Machine-learning estimates, not calculations

ML-r2SCAN+rVV10 predicts that tetragonal AlGaAs2(100) [zincblende (110)]/cubic CdS(100) has a work of separation of 1.2 J/m2.
ML-r2SCAN+rVV10 gives orthorhombic ScGe(111)/rock-salt NaI(100) (remark: this method failed a lab check: work of separation) a work of separation of 0.4 J/m2.
ML-r2SCAN+rVV10 predicts that Fm-3m MgO(100) on R-3m RbHoO2(10-14) has a work of separation of 0.6 J/m2.
ML-r2SCAN+rVV10 gives Pm-3m PrCd(110) on F-43m TmNiSb(110) (remark: this method failed a lab check: work of separation) a work of separation of 2 J/m2.